Estimated by a model fitted to DFT

* RbN3(001) with a cubic TaN(100) overlayer: ML-estimated r²SCAN+rVV10 (remark: this method failed a lab check: work of separation) interfacial work of separation 0.91 J/m2
* Cu(100) with a TaO2(101) overlayer: ML-estimated r²SCAN+rVV10 interfacial work of separation 1.7 J/m2
* Cmmm BiTi8O7(010) on Im-3m Fe(110): ML-estimated r²SCAN+rVV10 interfacial work of separation 3.45 J/m2
* P4/mmm TiAl(001) on Pnma TaVO5(100): ML-estimated r²SCAN+rVV10 (remark: this method failed a lab check: work of separation) interfacial work of separation 3.07 J/m2
* Fm-3m ScSb(100) on Pnma SrSnO3(010): ML-estimated r²SCAN+rVV10 (remark: this method failed a lab check: work of separation) interfacial work of separation 2.05 J/m2
* RuTe2(100) with a CoSi(100) overlayer: ML-estimated r²SCAN+rVV10 (remark: this method failed a lab check: work of separation) interfacial work of separation 2 J/m2
* CuBS2(101) with a ZrCoBi(110) overlayer: ML-estimated r²SCAN+rVV10 interfacial work of separation 1.4 J/m2
* P4/mmm MnGa(001) on P4/mbm YB4(110): ML-estimated r²SCAN+rVV10 interfacial work of separation 3.65 J/m2